Estimated by a model fitted to DFT

## LiPb(11-20) [R-3m] on a Ba<sub>2</sub>ZnN<sub>2</sub>(001) [I4/mmm] substrate
surrogate r2SCAN+rVV10 results
remark: this method failed a lab check: work of separation
work of separation per unit area: 0.7 J m⁻²

## DyH<sub>2</sub>(110) [Fm-3m] on a LiH(100) [Fm-3m] substrate
surrogate r2SCAN+rVV10 results
remark: this method failed a lab check: work of separation
work of separation per unit area: 0.6 J m⁻²

## Pb(110) [Fm-3m] on a RbErO<sub>2</sub>(10-14) [R-3m] substrate
surrogate r2SCAN+rVV10 results
remark: this method failed a lab check: work of separation
work of separation per unit area: 0.6 J m⁻²

## Pnnm FeP2(010) on Pnma Ca2Sn(001)
surrogate r2SCAN+rVV10 results
work of separation per unit area: 1.5 J m⁻²

## I4/mcm Hf2Ge(211) on P6/mmm LaZn5(10-10)
surrogate r2SCAN+rVV10 results
work of separation per unit area: 2.8 J m⁻²

## Be(0001) [P6<sub>3</sub>/mmc] on a Li(110) [Im-3m] substrate
surrogate r2SCAN+rVV10 results
work of separation per unit area: 2 J m⁻²

## TbZn(110) [Pm-3m] on a Pt<sub>6</sub>Si<sub>5</sub>(001) [P2<sub>1</sub>/m] substrate
surrogate r2SCAN+rVV10 results
work of separation per unit area: 3.3 J m⁻²

## F-43m GaAs(110) on Fm-3m Tl2PtCl6(110)
surrogate r2SCAN+rVV10 results
work of separation per unit area: 0.4 J m⁻²

## CoSi<sub>2</sub>(111) [Fm-3m] on a SrMg<sub>2</sub>N<sub>2</sub>(0001) [P-3m1] substrate
surrogate r2SCAN+rVV10 results
remark: this method failed a lab check: work of separation
work of separation per unit area: 2.3 J m⁻²

## ZrW<sub>2</sub>(111) [Fd-3m] on a La<sub>2</sub>Pd<sub>2</sub>O<sub>5</sub>(110) [P4<sub>2</sub>/m] substrate
surrogate r2SCAN+rVV10 results
remark: this method failed a lab check: work of separation
work of separation per unit area: 4.2 J m⁻²

## TiRu(111) [Pm-3m] on a Ti<sub>2</sub>GaN(0001) [P6<sub>3</sub>/mmc] substrate
surrogate r2SCAN+rVV10 results
work of separation per unit area: 4.7 J m⁻²

## Cd(0001)/rock salt-structured BaO(110)
surrogate r2SCAN+rVV10 results
remark: this method failed a lab check: a work of adhesion's change between two substrates
interface separation energy: 0.9 J m⁻²

## InBi(001) [P4/nmm] on a V<sub>3</sub>Si(100) [Pm-3n] substrate
surrogate r2SCAN+rVV10 results
work of separation per unit area: 2 J m⁻²

## C2/c NdB3O6(10-1) on P42/nmc HfO2(001)
surrogate r2SCAN+rVV10 results
work of separation per unit area: 1.4 J m⁻²

## Fm-3m TiC(100) on Cmc21 Cs2Se3(010)
surrogate r2SCAN+rVV10 results
remark: this method failed a lab check: work of separation
work of separation per unit area: 0.4 J m⁻²

## NdZn(100) [Pm-3m] on a Ca<sub>2</sub>Nb<sub>2</sub>O<sub>7</sub>(110) [Fd-3m] substrate
surrogate r2SCAN+rVV10 results
remark: this method failed a lab check: work of separation
work of separation per unit area: 1.7 J m⁻²

## C2/m Nb2Se(001) on Pnma NiGe(001)
surrogate r2SCAN+rVV10 results
work of separation per unit area: 1.3 J m⁻²

## Pd<sub>3</sub>S(001) [Cmcm] on a TaC(100) [Fm-3m] substrate
surrogate r2SCAN+rVV10 results
work of separation per unit area: 2.2 J m⁻²

## Ba<sub>2</sub>Bi<sub>2</sub>O<sub>5</sub>(10-1) [P2<sub>1</sub>/c] on a LiI(111) [Fm-3m] substrate
surrogate r2SCAN+rVV10 results
work of separation per unit area: 0.8 J m⁻²

## Ir(001)/TaN-terminated TaN(11−21) (ε-TaN type)
surrogate r2SCAN+rVV10 results
remark: this method has passed no lab check, and failed one on pairs that react
interface separation energy: 4.3 J m⁻²

## MnAl(201) [P4/mmm] on a Cu<sub>3</sub>Ge(001) [Pmmn] substrate
surrogate r2SCAN+rVV10 results
work of separation per unit area: 2.6 J m⁻²

## Fm-3m La(100) on P4/mmm TiAl(110)
surrogate r2SCAN+rVV10 results
work of separation per unit area: 2.3 J m⁻²

## NbP(101) [I4<sub>1</sub>md] on a ThCu<sub>2</sub>P<sub>2</sub>(10-11) [P-3m1] substrate
surrogate r2SCAN+rVV10 results
remark: this method failed a lab check: work of separation
work of separation per unit area: 1.6 J m⁻²

## Ag(110) [Fm-3m] on a Ta<sub>2</sub>Si(112) [I4/mcm] substrate
surrogate r2SCAN+rVV10 results
work of separation per unit area: 2.6 J m⁻²

## MgPd(111) [Pm-3m] on a Ta<sub>5</sub>N<sub>6</sub>(0001) [P6<sub>3</sub>/mcm] substrate
surrogate r2SCAN+rVV10 results
work of separation per unit area: 2.6 J m⁻²

## Cmcm Zr3AlN(001) on P6/mmm BaAg5(0001)
surrogate r2SCAN+rVV10 results
work of separation per unit area: 2.2 J m⁻²

## VB<sub>2</sub>(10-11) [P6/mmm] on a ZrSi<sub>2</sub>(010) [Cmcm] substrate
surrogate r2SCAN+rVV10 results
work of separation per unit area: 3 J m⁻²

## Ti<sub>2</sub>AlN(0001) [P6<sub>3</sub>/mmc] on a ZrMo<sub>2</sub>O<sub>8</sub>(20-1) [C2/c] substrate
surrogate r2SCAN+rVV10 results
remark: this method failed a lab check: work of separation
work of separation per unit area: 4.5 J m⁻²

## Bi<sub>4</sub>Se<sub>3</sub>(0001) [R-3m] on a Ti(10-10) [P6<sub>3</sub>/mmc] substrate
surrogate r2SCAN+rVV10 results
work of separation per unit area: 3.3 J m⁻²

## Tb(0001) [P6<sub>3</sub>/mmc] on a V<sub>3</sub>S(110) [I-42m] substrate
surrogate r2SCAN+rVV10 results
work of separation per unit area: 3 J m⁻²

## YPt<sub>2</sub>(111) [Fd-3m] on an Er(0001) [P6<sub>3</sub>/mmc] substrate
surrogate r2SCAN+rVV10 results
work of separation per unit area: 3.8 J m⁻²

## Sr<sub>2</sub>Nb<sub>5</sub>O<sub>9</sub>(001) [P4/mmm] on a HfH<sub>2</sub>(101) [I4/mmm] substrate
surrogate r2SCAN+rVV10 results
work of separation per unit area: 1.7 J m⁻²